Approximate values from a learned model for real and hypothetical materials.

Within ML-HSE06 + spin-orbit coupling, a ZnxCd1−xSe (x = 0.5625)/InP heterostructure on GaAs(001) (remark: this method failed a lab check) is found to have a band offset VBM(first layer) − VBM(second layer) of -0.41 eV. Within ML-HSE06 + spin-orbit coupling, GaSb/In0.75Al0.25P on InP0.875Sb0.125(110) (remark: this method failed a lab check) is found to have a band offset VBM(first layer) − VBM(second layer) of 1.22 eV. a HgxCd1−xTe (x = 0.6875)/CdS0.1875Se0.3125Te0.5 heterostructure on Cd0.125Mg0.875Te(001) was studied in ML-HSE06 + spin-orbit coupling (remark: this method failed a lab check), where its band offset VBM(first layer) − VBM(second layer) equals 0.53 eV. a Si1−xGex (x = 0.28125)/Ge1−xSnx (x = 0.0625) heterostructure on Si(001) was studied in ML-HSE06 + spin-orbit coupling (remark: this method failed a lab check), where its band offset VBM(first layer) − VBM(second layer) equals -0.91 eV. In0.3125Ga0.6875Sb/InSb on InP(001) was studied in ML-HSE06 + spin-orbit coupling (remark: this method failed a lab check), where its band offset VBM(first layer) − VBM(second layer) equals -0.17 eV. Within ML-HSE06 + spin-orbit coupling, a GaN/In0.0625Al0.875Ga0.0625N heterostructure on GaN(0001) (remark: this method failed a lab check) is found to have a band offset VBM(first layer) − VBM(second layer) of 0.50 eV. a GaP1−xSbx (x = 0.6875)/InxGa1−xP (x = 0.875) heterostructure on InP(001) was studied in ML-HSE06 + spin-orbit coupling (remark: this method failed a lab check), where its band offset VBM(first layer) − VBM(second layer) equals 0.85 eV. an In0.3125Al0.6875As0.6875P0.3125/In0.125Al0.8125Ga0.0625As0.375P0.625 heterostructure on InAs(001) was studied in ML-HSE06 + spin-orbit coupling (remark: this method failed a lab check), where its band offset VBM(first layer) − VBM(second layer) equals 0.05 eV.